Surrogate-model predictions

With estimated HSE06, we obtain for the Sc_{Al}–Cl_{i} center in sapphire (Al2O3) (remark: shallow levels aren't counted) a transition level (−/3−) below Ec of 0.02 eV. With surrogate HSE06, we obtain for Lu on Si's site next to O on Si's site in α-quartz SiO2 (P3221) (remark: shallow levels aren't counted) a triple acceptor level (2−/3−) below Ec of 1.53 eV.